Estimates from a network trained on simulations for possibly hypothetical materials (not simulated directly)

Ca7Hf16GeO32 in P1 | ML-r2SCAN | formation enthalpy -3.33 eV/atom